Machine-learning estimates, not calculations

HfSiO4 in I41/amd, nearest-neighbour pair of the Ta_Si substitutional defect and Se occupying one O site; estimated HSE06; binding energy at E_F = mid-gap 0.34 eV
monoclinic HfO2, Nb at a site normally held by Hf next to B substituting for Hf; surrogate HSE06 (remark: shallow levels aren't counted); location of ε(0/-1) above the valence band edge 4.13 eV
monoclinic Ga2O3, complex of cadmium substituting for gallium and substitutional yttrium on the gallium sublattice; ML-HSE06; defect-pair binding energy for Cd_Ga(+1) + Y_Ga(0) → Cd_Ga–Y_Ga(+1) 0.08 eV
wurtzite ZnO, nearest-neighbour pair of one Zn atom in an interstitial position and an extra H atom between lattice sites; ML-estimated HSE06; binding energy with the Fermi level at mid-gap -0.88 eV